ML-DFT-r2SCAN predicts that CaSiB2C3 (P21) has an electronic permittivity of 9.2.
ML-DFT-r2SCAN gives tetragonal W$_2$Au$_2$In (P4/mbm) a shear modulus of 54 GPa.
ML-DFT-r2SCAN gives tetragonal MgZnPtO$_4$ (P4$_1$22) a bulk modulus of 172 GPa.
ML-DFT-r2SCAN predicts that the (0001) surface of hexagonal Tc$_2$N$_3$C (P6$_3$/mmc) has a work function of 6.42 eV.
ML-r2SCAN+rVV10 predicts that monoclinic CdPtO$_2$(OH)$_2$ (C2/c) has a shear modulus of 34.6 GPa.
ML-DFT-r2SCAN gives amorphous Si$_{0.72}$B$_{0.28}$O$_{1.15}$N$_{0.47}$ (remark: a learned potential made the glass) a static dielectric constant of 4.62.
an ML model of a dielectric-dependent hybrid+SOC predicts that a β-AlIn$_{0.5}$Ga$_{0.5}$O$_3$/β-Al$_{1.25}$In$_{0.5}$Ga$_{0.25}$O$_3$ heterostructure grown on β-Ga$_2$O$_3$(001) (remark: this method failed a lab check) has a hole barrier from the first layer into the second of 0.13 eV.
ML-r2SCAN+U+rVV10 predicts that cubic Cs$_2$AgFeBr$_6$ (Fm-3m) has a hole mass of 0.55 m_e.
ML-DFT-r2SCAN gives a neutral B vacancy (VB) in hexagonal Ba$_2$BTe (P6$_3$/mmc) (boron chemical potential at its upper limit) a defect formation energy of 1.35 eV.
ML-DFT-r2SCAN gives orthorhombic K$_2$LiPO$_4$ (Pnma) a shear modulus of 24.8 GPa.
ML-DFT-r2SCAN gives cubic LaGaNi$_4$ (F-43m) an energy of formation of -0.25 eV per atom.
ML-r2SCAN+rVV10 with HSE06 band edges gives Fm-3m CaSe(100) on Fm-3m Rb$_2$SnCl$_6$(100) a valence offset (film less substrate) of 2.75 eV.
ML-DFT-r2SCAN predicts that the (110) surface of cubic Ni$_2$NbGe (Fm-3m) has a surface energy of 1.47 J/m².
ML-r2SCAN+rVV10 with HSE06 band edges gives 1L BiOI contacted by Ti(11-20) (remark: this method failed a lab check) an electron barrier of -0.70 eV.
ML-r2SCAN+U gives tetragonal SrZn$_2$O$_4$ (I4$_1$/amd) (remark: without LO-TO splitting) a top optical phonon of 748 cm⁻¹.
ML-r2SCAN+rVV10 gives cubic Tl$_6$OTe$_2$ (Fm-3m) a mean electron mass of 0.206 electron masses.